Estimates, from a fitted model

For each compound: ML-estimated bandgap [eV]; ML-estimated volume per atom [Å³/atom]; ML-estimated formation enthalpy [eV per atom]
Hf0.94Rh0.06Se2: 1.1, 24.5, -1.4
BaMgSe4Sn: 2.1, 30.6, -1.3
Ag3NbS1.2Se2.8: 2.0, 26.6, -0.47
Cs2Si0.6Ge0.4P2Se6: 1.9, 31.7, -0.70
Ga2GeNa2Se6: 2.6, 26.4, -0.8
calcium phosphide: 1.7, 27.0, -1.3
CrAg(VSe3)2: 0.19, 20.6, -0.66
BaAgSF: 2.8, 21.0, -2.2